Machine-learning estimates, not calculations

ML-HSE06 gives a nearest-neighbor pair of the Ga vacancy and Y substituting for Ga in zinc-blende GaAs (remark: shallow levels aren't counted) a ε(0/-1) − E_V of 0.24 eV. estimated HSE06 predicts that the Be_Hf-W_Hf pair in polar orthorhombic HfO2 (remark: shallow levels aren't counted) has a -3/-5 charge-state transition energy above the VBM of 5.4 eV. estimated r2SCAN gives the 0 state of vacancy-mediated Fe_C (V_C partner) in SiC in F-43m (3C) an energy barrier for diffusion (excluding formation) of 4.94 eV. estimated HSE06 gives Li on the Zr sublattice and Si at a site normally held by O side by side in monoclinic ZrO2 in P21/c a binding energy of the +5 complex of 4.87 eV.